(11-22)-oriented trigonal Bi<sub>3</sub>In<sub>3</sub>Mo<sub>2</sub>Se<sub>13</sub> surface in P312 | ML-r²SCAN+rVV10 | ionization energy 5.15 eV
a-La<sub>0.48</sub>Si<sub>0.47</sub>Ti<sub>0.05</sub>O<sub>1.581</sub>N<sub>0.119</sub> | ML-HSE06 (remark: a learned potential made the glass) | estimated energy gap including band tails 4.64 eV
platinum (110)/1L-PtTe<sub>2</sub> | ML-r²SCAN+rVV10 with HSE06 band edges (remark: this method failed a lab check) | electron barrier height 1.02 eV
β-Ga<sub>0.5</sub>Al<sub>1.5</sub>O<sub>3</sub>–β-In<sub>0.25</sub>Al<sub>0.75</sub>GaO<sub>3</sub> heterointerface, strained to β-Ga<sub>2</sub>O<sub>3</sub> (001) | an ML model of a dielectric-dependent hybrid + spin-orbit coupling (remark: this method failed a lab check) | conduction band offset of β-Al<sub>0.75</sub>In<sub>0.25</sub>GaO<sub>3</sub> with respect to β-Al<sub>1.5</sub>Ga<sub>0.5</sub>O<sub>3</sub> -0.83 eV
orthorhombic BaIn<sub>6</sub>O<sub>4</sub> in Pnna | ML-r²SCAN+U | bulk modulus K 41.8 GPa
Ca3La4O9 in R3 | ML-r²SCAN | static relative permittivity 24.0
monoclinic Rb<sub>6</sub>Tb<sub>21</sub>Se<sub>34</sub>Cl in C2/m | ML-r²SCAN+rVV10 | electron band mass 0.64 m₀
Rb2Na2Si6AsP3 in Fmmm | ML-r²SCAN+rVV10 | electron band mass 0.56 m₀
a-As<sub>10</sub>Te<sub>90</sub> | ML-r²SCAN+rVV10 (remark: a learned potential made the glass) | E-modulus 18.9 GPa
Ba<sub>4</sub>Ta<sub>2</sub>O<sub>9</sub> (0001) (P6<sub>3</sub>/m)/silica (10-10) (P3<sub>2</sub>21) interface | ML-r²SCAN+rVV10 with HSE06 band edges | valence band offset of Ba<sub>4</sub>Ta<sub>2</sub>O<sub>9</sub> with respect to SiO<sub>2</sub> 2.28 eV
rhombohedral Sc<sub>3</sub>MgNi<sub>4</sub> in R-3m | ML-r²SCAN | estimated energy band gap 0.00 eV
film of crystalline Mo<sub>3</sub>Mg on a-Al<sub>2</sub>O<sub>3</sub> | ML-r²SCAN (remark: a learned potential made the glass; this method failed a lab check) | effective work function 4.01 eV
amorphous Al95Zn5 oxide | ML-r²SCAN+rVV10 (remark: a learned potential made the glass) | density ρ 3.27 g/cc
tetragonal ordered Ba<sub>1.5</sub>Ca<sub>0.5</sub>In<sub>4</sub>Cu<sub>3</sub>Pt in I4/mmm | ML-r²SCAN | modulus of elasticity in shear 23.5 GPa
rhombohedral Se<sub>2</sub>O<sub>3</sub> in R-3 | ML-GW (G0W0@r²SCAN) | estimated energy band gap 4.08 eV
Co<sub>59</sub>Si<sub>22</sub>Nb<sub>19</sub> metallic glass | ML-r²SCAN (remark: a learned potential made the glass) | ΔE<sub>form</sub> -0.18 eV/atom